Surrogate-model predictions

{"compound": "Im-3m W(111) on Pm-3m MgAu(111)", "method": "estimated r2SCAN+rVV10", "ideal work of separation (W_sep) [J m-2]": 3.83}
{"compound": "interface between Co(0001) and ZnGa₂O₄(001) (spinel structure)", "method": "estimated r2SCAN+rVV10", "remark": "this method failed a lab check: a work of adhesion's change between two substrates", "separation work [J m-2]": 1.41}
{"compound": "LiGa(110) [Fd-3m]/Zn₂SnO₄(010) [Imma] [spinel (110)] interface", "method": "estimated r2SCAN+rVV10", "remark": "this method failed a lab check: work of separation", "ideal work of separation (W_sep) [J m-2]": 2.59}
{"compound": "P-1 Nb2Se9(001) on P-4m2 InGaAs2(001) [zincblende (100)]", "method": "estimated r2SCAN+rVV10", "ideal work of separation (W_sep) [J m-2]": 0.54}
{"compound": "K₂PdCl₆(100) [Fm-3m]/PrOI(001) [P4/nmm] interface", "method": "estimated r2SCAN+rVV10", "ideal work of separation (W_sep) [J m-2]": 0.18}
{"compound": "Nb₃Au(100) [Pm-3n]/CuBS₂(101) [I-42d] interface", "method": "estimated r2SCAN+rVV10", "remark": "this method failed a lab check: work of separation", "ideal work of separation (W_sep) [J m-2]": 2.71}
{"compound": "TiRu(100) [Pm-3m]/NaF(100) [Fm-3m] interface", "method": "estimated r2SCAN+rVV10", "remark": "this method failed a lab check: work of separation", "ideal work of separation (W_sep) [J m-2]": 1.33}
{"compound": "Ag₃Sn(100) [Pmmn]/SrMg₂N₂(0001) [P-3m1] interface", "method": "estimated r2SCAN+rVV10", "remark": "this method failed a lab check: work of separation", "ideal work of separation (W_sep) [J m-2]": 1.01}